Estimates for ideal, clean interfaces

Q: What does ML-r2SCAN+rVV10 give for the NaInS2(10-14)/NaCl(100) interface?
A: The work of separation is 0.6 J/m².

Q: What does ML-r2SCAN+rVV10 give for rock salt-structured BaO(001) covered by Ca(111) (remark: this method failed a lab check: a work of adhesion's change between two substrates)?
A: The work of separation is 0.6 J/m².

Task: estimate the ML-r2SCAN+rVV10 result for the TlCl(110)/RbBr(100) interface.
Answer: work of separation 0.3 J/m²

Task: estimate the ML-r2SCAN+rVV10 result for the Au(111)/MnPt(001) interface.
Answer: work of separation 3.3 J/m²

Q: What does ML-r2SCAN+rVV10 give for the AlB2(0001)/ScAl3(111) interface?
A: The work of separation is 3.1 J/m².

Q: What does ML-r2SCAN+rVV10 give for R-3c Zr3O(11-23) on P4/mbm Mo3B2(100)?
A: The work of separation is 4.6 J/m².

Q: What does ML-r2SCAN+rVV10 give for B-terminated CuAl2-structured Ta2B(001) covered by CoAl(110) (remark: this method has passed no lab check, and failed one on pairs that react)?
A: The work of separation is 4.2 J/m².

Q: What does ML-r2SCAN+rVV10 give for Pm-3m HoTl(110) on R-3c NdAlO3(10-14) (remark: this method failed a lab check: work of separation)?
A: The work of separation is 1.9 J/m².

Q: What does ML-r2SCAN+rVV10 give for the Pt5Se4(001)/Ba2ZnAs2(010) interface (remark: this method failed a lab check: work of separation)?
A: The work of separation is 1 J/m².

Task: estimate the ML-r2SCAN+rVV10 result for I-4 Cu2ZnSnS4(001) on F-43m BeSe(100).
Answer: work of separation 1.8 J/m²

Q: What does ML-r2SCAN+rVV10 give for the Pt(100)/hexagonal Co(10-10) interface?
A: The work of separation is 4.4 J/m².

Task: estimate the ML-r2SCAN+rVV10 result for the LuPd(100)/ZnSb2O6(100) interface (remark: this method failed a lab check: work of separation).
Answer: work of separation 4.8 J/m²